Estimates, from a fitted model

compound | ML-estimated band gap [electron volts]
CuSb0.89Ga0.11S2, 1.39
Ca2Rh3Sb5Te3O14, 1.47
TbTl0.6Ag2.4Te3, 0.78
TeS, 1.38
In1.99Ru0.01S3, 2.08
Y4Mn4ZnS4O7, 2.34
Zn0.94Mg0.06P4, 1.15
NdNbI5O16, 3.55
BaNdTlS3, 2.46
Ag12As4S13, 2.05
BiO3, 1.77
SrBiClS2, 1.35
Rb2TeBr3.7Cl2.3, 2.15
Si0.75PbC0.25O3, 4.11
CsMn0.05Ge0.95PO4, 4.16
BiI0.95Br0.05O, 1.74
La2Ir1.2Ru0.8O7, 0.23
Zn0.9Al0.1O, 3.49
CaPrFeO4, 2.27
Al0.27In0.73P, 2.03
Na0.95K0.05Cd4P3, 1.07
Zn6O5Br2, 3.67
CdCsO3Pr, 3.46
K2Pd0.6Cl0.4Se10, 1.52